Machine-learning estimates for known or invented materials (not calculations):

Ag2HgSiTeSe3 (space group Cm) | ML-r2SCAN+rVV10 and r2SCAN | largest longitudinal e: 0.52 C/m²
Hf2TeP2Se7 (space group P212121) | ML-r2SCAN+rVV10 and r2SCAN | largest longitudinal e: 0.05 C/m²
Cu2MgGeTe4 (space group I-42m) | ML-r2SCAN+rVV10 and r2SCAN | largest longitudinal e: 0.04 C/m²
ZnGa2Te2S2 (space group P-4) | ML-r2SCAN+rVV10 and r2SCAN | largest longitudinal e: 0.13 C/m²
GaScS3 (space group Cc) | ML-r2SCAN | largest longitudinal e: 0.22 C/m²
Ba2OSe (space group Pmn21) | ML-r2SCAN+rVV10 and r2SCAN | largest longitudinal e: 0.82 C/m²
MgMnF4 (space group Pnc2) | ML-r2SCAN+U and HSE06 | largest longitudinal e: 0.20 C/m²
BaSr3Ca8Sn4Te16 (space group P212121) | ML-r2SCAN+rVV10 and r2SCAN | largest longitudinal e: 0.13 C/m²
Sc6In2SiS14 (space group P3) | ML-r2SCAN | largest longitudinal e: 1.21 C/m²
Ag3O(NO2) (space group I4cm) | ML-r2SCAN | largest longitudinal e: 0.19 C/m²
Zn2MgF6 (space group R3) | ML-r2SCAN+U and HSE06 | largest longitudinal e: 0.19 C/m²
ScRhS (space group F-43m) | ML-r2SCAN | largest longitudinal e: 0.32 C/m²
Na3Nb(O2)4 (space group Cm) | ML-r2SCAN | largest longitudinal e: 0.52 C/m²
WOCl4 (space group I4) | ML-r2SCAN+rVV10 and r2SCAN | largest longitudinal e: 1.03 C/m²
LaAs3O9 (space group C2221) | ML-r2SCAN | largest longitudinal e: 0.05 C/m²
NiGaTeS (space group Cc) | ML-r2SCAN | largest longitudinal e: 0.42 C/m²
Bi2GeS4 (space group P312) | ML-r2SCAN+rVV10 and r2SCAN | largest longitudinal e: 1.36 C/m²
SnW3O6F8 (space group Cc) | ML-r2SCAN+rVV10 and r2SCAN | largest longitudinal e: 1.72 C/m²
KFe(HVO3)2 (space group P63mc) | ML-r2SCAN+U and HSE06 | largest longitudinal e: 0.67 C/m²
Nb5Se2Br15O3 (space group Cm) | ML-r2SCAN+U and HSE06 | largest longitudinal e: 0.37 C/m²
NiY2O4 (space group P4122) | ML-r2SCAN+U and HSE06 | largest longitudinal e: 0.04 C/m²
Ga7AlP8 (space group F-43m) | ML-r2SCAN+rVV10 and r2SCAN | largest longitudinal e: 0.15 C/m²
WOI3 (space group P212121) | ML-r2SCAN+U and HSE06 | largest longitudinal e: 0.64 C/m²
CdGaAlSiAs4 (space group Pc) | ML-r2SCAN+rVV10 and r2SCAN | largest longitudinal e: 0.12 C/m²
LiTaWO6 (space group P-421m) | ML-r2SCAN | largest longitudinal e: 1.00 C/m²
CuCs5S8 (space group F-43m) | ML-r2SCAN | largest longitudinal e: 0.10 C/m²
BaCo(SO3)F2 (space group P63) | ML-r2SCAN+U and HSE06 | largest longitudinal e: 0.48 C/m²
TeS (space group P212121) | ML-r2SCAN+rVV10 and r2SCAN | largest longitudinal e: 0.03 C/m²
Ba8ZnHg3Sb8 (space group Cmc21) | ML-r2SCAN+rVV10 and r2SCAN | largest longitudinal e: 0.40 C/m²
BaGeS2 (space group I-42d) | ML-r2SCAN+rVV10 and r2SCAN | largest longitudinal e: 0.36 C/m²
Cu2Ga2O5 (space group Pna21) | ML-r2SCAN and HSE06 | largest longitudinal e: 0.10 C/m²
Hf2RuPtAs2 (space group I-42d) | ML-r2SCAN | largest longitudinal e: 0.30 C/m²